Estimates from a network trained on simulations for materials that may not exist (not first-principles results):

When Au3Pd/a-Al2O3 is calculated with ML-r2SCAN (remark: a learned potential made the glass), the work of separation W_sep without relaxation is 0.6 J/m².

We ran ML-r2SCAN on Fe/a-ZrO2 (remark: a learned potential made the glass) and found that its work of separation W_sep without relaxation is 2.3 J/m².

We ran ML-r2SCAN on crystalline NbTa on amorphous HfO2 (remark: a learned potential made the glass) and found that its work of separation W_sep without relaxation is 3.2 J/m².

When Ru3Ga/a-Al2O3 is calculated with ML-r2SCAN (remark: a learned potential made the glass), the work of separation W_sep without relaxation is 1.2 J/m².